Machine-learning estimates, not calculations

Formula & Space group & System & Theory & Remark & Result \\
\hline
monoclinic ZrO$_{2}$ & P2$_{1}$/c & (Li$_{\mathrm{Zr}}$ + S$_{\mathrm{O}}$) complex & ML-predicted HSE06 & shallow levels aren't counted & transition level above valence band (+5/+3) 1.21 eV \\
ZB InP & - & (Ag$_{\mathrm{In}}$ + P$_{\mathrm{In}}$) complex & ML-HSE06 & shallow levels aren't counted & transition level above valence band (+1/0) 0.15 eV \\
monoclinic HfZrO$_{4}$ & Pc & (Lu$_{\mathrm{Hf}}$ + Se$_{\mathrm{O}}$) complex, ordered alloy & ML-predicted HSE06 & shallow levels aren't counted & transition level above valence band (+3/+1) 1.36 eV \\
monoclinic HfO2 & P21/c & Cd on Hf's site next to Ta on Hf's site & ML-predicted HSE06 & shallow levels aren't counted & transition level above valence band (-2/-3) 5.6 eV \\
zinc-blende AlAs & - & (S$_{\mathrm{As}}$ + V$_{\mathrm{As}}$) complex & estimated HSE06 & shallow levels aren't counted & transition level above valence band (+2/0) 0.9 eV \\
cubic yttrium oxide & - & complex of substitutional Mn on the Y site and an Y-site vacancy & ML-predicted HSE06 & shallow levels aren't counted & transition level above valence band (+2/+1) 0.72 eV \\
alpha-quartz SiO$_{2}$ & P3$_{2}$21 & (P$_{\mathrm{Si}}$ + Na$_{\mathrm{i}}$) complex & ML-HSE06 & shallow levels aren't counted & transition level above valence band (+2/0) 4.39 eV \\
tetragonal HfSiO$_{4}$ & I4$_{1}$/amd & (Al$_{\mathrm{Hf}}$ + Mo$_{\mathrm{Hf}}$) complex & ML-predicted HSE06 & shallow levels aren't counted & transition level above valence band (+2/+1) 0.15 eV \\
wurtzite AlN & P63mc & Ge on Al's site next to P on N's site & ML-estimated HSE06 & shallow levels aren't counted & transition level above valence band (+1/-1) 4.58 eV \\
sinoite (Si$_{2}$N$_{2}$O) & - & (Nb$_{\mathrm{Si}}$ + Sn$_{\mathrm{Si}}$) complex & ML-HSE06 & shallow levels aren't counted & transition level above valence band (+1/0) 3.23 eV \\
θ-Al2O3 & C2/m & Ga on Al's site next to Ti on Al's site & ML-estimated HSE06 & shallow levels aren't counted & transition level above valence band (0/-1) 5.69 eV \\
zinc-blende ZnS & F-43m & In on Zn's site next to W on Zn's site & ML-predicted HSE06 & shallow levels aren't counted & transition level above valence band (+2/+1) 1.66 eV \\
beta-Ga$_{2}$O$_{3}$ & - & (C$_{\mathrm{Ga}}$ + Fe$_{\mathrm{Ga}}$) complex & ML-estimated HSE06 & shallow levels aren't counted & transition level above valence band (+3/+2) 0.09 eV \\
tetragonal rutile SnO$_{2}$ & - & (B$_{\mathrm{Sn}}$ + Si$_{\mathrm{Sn}}$) complex & ML-predicted HSE06 & shallow levels aren't counted & transition level above valence band (+1/0) 0.76 eV \\
rutile GeO2 & P42/mnm & La on Ge's site next to Y on Ge's site & surrogate HSE06 & shallow levels aren't counted & transition level above valence band (0/-1) 0.96 eV \\
bixbyite In$_{2}$O$_{3}$ & Ia-3 & (Mo$_{\mathrm{In}}$ + Cu$_{\mathrm{i}}$) complex & ML-HSE06 & shallow levels aren't counted & transition level above valence band (+4/+3) 1.19 eV \\